| Compound | Symmetry | System | Functional | Result |
|---|---|---|---|---|
| triclinic HfThIn4O10 (hafnium thorium indium oxide) | P-1, No. 2 | calculated at 300 K | ML-DFT (r2SCAN) | k_L (no isotope scattering) 3.9 W/(m·K) |
| hexagonal Y10Ge3As3 | P-62m, No. 189 | - | ML-DFT (r2SCAN) | estimated band gap 0.00 eV |
| Pr2Ta2C3 | P21/c | (011) surface | ML-DFT (r2SCAN) | OH adsorption energy using the regularized-restored SCAN (r²SCAN) functional -2.68 eV |
| LaMg3CrOsO10 | Fm-3m | - | ML-DFT (r2SCAN) | CBM effective mass 2.08 m_0 |
| orthorhombic ZrNb3B2C2 (001) | Amm2, No. 38 | - | ML-DFT (r2SCAN) | DFT-r2SCAN adsorption energy of atomic oxygen -1.18 eV |
| Ta2Mn2AgTe6 | C2 | - | ML-DFT (r2SCAN) | bulk elastic modulus 35.8 GPa |
| monoclinic NiHgSe2 (nickel mercury selenide) | P21/c, No. 14 | - | ML-DFT (r2SCAN) | enthalpy of formation -0.23 eV/atom |
| triclinic CsY(TeO3)2 (1-10) | P-1, No. 2 | - | ML-DFT (r2SCAN) | ionization potential 5.55 eV |